Properties predicted by machine learning for known or invented materials (not first-principles results).

We ran ML-r²SCAN on monoclinic Rb2ZrSe3 (#12) and found that its crystal binding energy relative to isolated atoms is 4.05 eV atom⁻¹.
When orthorhombic LaSbTe3 (#62) is calculated with ML-r²SCAN+rVV10, the crystal binding energy relative to isolated atoms is 3.86 eV atom⁻¹.
We ran ML-r²SCAN on rhombohedral SrAuSi5 (#160) and found that its crystal binding energy relative to isolated atoms is 4.25 eV atom⁻¹.
We ran ML-r²SCAN on KPaO3 (Pnma) and found that its crystal binding energy relative to isolated atoms is 6.50 eV atom⁻¹.
We ran ML-r²SCAN+rVV10 on triclinic C6H8AgBrTe2 (#2) and found that its crystal binding energy relative to isolated atoms is 4.19 eV atom⁻¹.
We ran ML-r²SCAN+rVV10 on tetragonal BaMgSb2 (#129) and found that its crystal binding energy relative to isolated atoms is 3.35 eV atom⁻¹.
We ran ML-r²SCAN+rVV10 on CaSiP2 (I-42d) and found that its crystal binding energy relative to isolated atoms is 4.29 eV atom⁻¹.
We ran ML-r²SCAN+rVV10 on Tl3TaS4 (I-43m) and found that its crystal binding energy relative to isolated atoms is 4.23 eV atom⁻¹.
We ran ML-r²SCAN on tetragonal Mn2PtN (#119) and found that its crystal binding energy relative to isolated atoms is 4.73 eV atom⁻¹.
We ran ML-r²SCAN on monoclinic Ti8Al (#15) and found that its crystal binding energy relative to isolated atoms is 4.65 eV atom⁻¹.
When tetragonal La3AgAu2 (#123) is calculated with ML-r²SCAN, the crystal binding energy relative to isolated atoms is 4.24 eV atom⁻¹.
We ran ML-r²SCAN on trigonal Zr7In2 (#164) and found that its crystal binding energy relative to isolated atoms is 5.17 eV atom⁻¹.
We ran ML-r²SCAN+rVV10 on cubic Rb2LiEuI6 (#225) and found that its crystal binding energy relative to isolated atoms is 2.94 eV atom⁻¹.
We ran ML-r²SCAN on tetragonal Mg4PIn3 (#123) and found that its crystal binding energy relative to isolated atoms is 2.40 eV atom⁻¹.
We ran ML-r²SCAN+rVV10 on rhombohedral Ba3Y3GeTe3S2 (#146) and found that its crystal binding energy relative to isolated atoms is 5.00 eV atom⁻¹.
We ran ML-r²SCAN on monoclinic Zn2Fe6PdRh9 (#5) and found that its crystal binding energy relative to isolated atoms is 4.88 eV atom⁻¹.